These calculated values have been blurred a little, so none is exact.

The approximate r²SCAN prediction for the lowest energy found relative to the nearest-neighbour configuration for defects 4.02 Å apart in charge state -2 of a defect pair of hafnium-site lanthanum and oxygen-site nitrogen in monoclinic HfO2 (#14) is -0.4 eV.
Question: For a vertical ZrS3/InSe heterostructure of monolayers, what is the conduction band offset of ZrS3 with respect to InSe in approximate r2SCAN+rVV10 with HSE06 band edges? Answer: about -0.61 eV.
Applied to a defect pair of oxygen-site carbon and aluminum-site magnesium in sapphire (Al2O3) (remark: C_O–Mg_Al(-3) has rearranged away from the named sites), approximate r²SCAN gives the (3-/2-) defect level above the top of the valence band as 3.94 eV.
With approximate r²SCAN, the lowest energy found relative to the nearest-neighbour configuration for defects 4.36 Å apart in charge state -1 for a defect pair of silicon-site boron and a carbon-on-silicon antisite in 4H-SiC is 0.15 eV.
At the approximate HSE level, the energy barrier for three-dimensional migration for diffusion of silicon-site boron via silicon vacancies in diamond-cubic Si (singly negative, unpaired electrons: 2) is about 2.45 eV.
